Surrogate-model predictions for materials that may not exist.

Compound & Symmetry & Case & Theory & Remark & Transition level ε(0/−) measured from the VBM [eV] \\
\hline
Lu2MgSc2ZnS8 & P-1 & Cl on S's site & ML-HSE & further charges may be stable & 2.9 \\
majindeite (Mg$_2$Mo$_3$O$_8$) & - & Li-on-Mg substitution & ML-DD-RSH-CAM & further charges may be stable & 1.3 \\
monoclinic AgRhGe$_2$O$_6$ & No. 15 & Ge vacancy defect & ML-HSE & further charges may be stable & 0.9 \\
tetragonal Ga$_3$AlSb$_4$ & No. 121 & C-on-Sb substitution & ML-r2SCAN+rVV10 with HSE06 band edges & further charges may be stable & 0.0 \\
Cs2YP2S7 & C2 & P on S's site & ML-DD-RSH-CAM & further charges may be stable & 2.4 \\
K2RbDy3S6 & P63/mmc & Sr on K's site & ML-HSE & further charges may be stable; 4f levels left out & 3.4 \\
orthorhombic Ba$_3$MoN$_4$ & No. 61 & N interstitial & ML-HSE & further charges may be stable & 1.8 \\
triclinic BaSi$_7$P$_{10}$ & No. 1 & Al-on-Si substitution & ML-HSE & further charges may be stable & 0.2 \\
AuCl & I41/amd & S on Cl's site & ML-r2SCAN+rVV10 with HSE06 band edges & further charges may be stable & 1.1 \\
monoclinic Sr$_9$Ag$_2$Zn$_4$O$_{14}$ & No. 12 & Ag antisite on the Zn site & ML-HSE & further charges may be stable & 1.2 \\
pabstite (BaSnSi₃O₉) & - & substitutional K impurity at the Ba site & ML-DD-RSH-CAM & further charges may be stable & 2.3 \\
monoclinic InGaTiO$_5$ & No. 14 & interstitial H atom & ML-DD-RSH-CAM & further charges may be stable & 5.4 \\